Within ML-r2SCAN+rVV10, C₁₆H₂₀N₆O₈Cd in P1̄ is found to have a predicted energy band gap of 3.12 eV.

Within ML-PBEsol, HfZnS₂ in P6₃/mmc is found to have a predicted energy band gap of 0.00 eV.

Within ML-r2SCAN+U, C₂H₇Cl₂MnNO₂ in C2/c is found to have a predicted energy band gap of 4.34 eV.

Pt₄Ni₃Co₉La₁₆ in Pnn2 was studied in ML-r2SCAN, where its predicted energy band gap equals 0.00 eV.

Sn₂KSbSe₆ in P3̄1m was studied in ML-r2SCAN, where its predicted energy band gap equals 1.04 eV.

Within ML-r2SCAN, Au₄Co₂CaLi₂ in P4̄2m is found to have a predicted energy band gap of 0.00 eV.

Within ML-r2SCAN+rVV10, Ta₄BeTe₈ in F4̄3m is found to have a predicted energy band gap of 0.00 eV.

Within ML-r2SCAN, Nb₃Ba₂CsO₁₀ in P4/mmm is found to have a predicted energy band gap of 1.89 eV.